Estimated by a model fitted to DFT

Formula  Method  Remark  Interface separation energy [J/m^2]
LaZn(111) [Pm-3m] on MgB2(10-11) [P6/mmm]  ML-predicted r2SCAN+rVV10  -  2.56
ThRh3(110) [Pm-3m] on ScAlO3(100) [Pnma]  ML-predicted r2SCAN+rVV10  this method failed a lab check: work of separation  1.85